Estimates for ideal, clean interfaces

Compound	Functional	Interfacial work of separation [J m-2]
P-6m2 MoP(0001) on P4/mmm TiAl(101)	ML-predicted r²SCAN+rVV10	4.87
tetragonal AlGaAs2 (100) [zincblende (110)] with a cubic K2SiF6 (110) overlayer	ML-predicted r²SCAN+rVV10	0.45